monoclinic Sn2Cu2Y3Nd3S14 (space group Cm, monoclinic) by ML-DFT-HSE06 -> high-frequency dielectric constant 6.53
orthorhombic BiIn7Li24Na16O32 (space group Pnnm, orthorhombic) by ML-DFT-HSE06 -> high-frequency dielectric constant 3.16
rhombohedral lanthanum niobium gallium oxide La3Nb4GaO16 (space group R-3m, rhombohedral) by ML-DFT-r2SCAN -> electronic contribution to the dielectric constant from r2SCAN 4.90
monoclinic calcium yttrium hafnium oxide CaY2HfO6 (space group P2_1/c, monoclinic) by ML-DFT-HSE06 -> high-frequency dielectric constant 3.76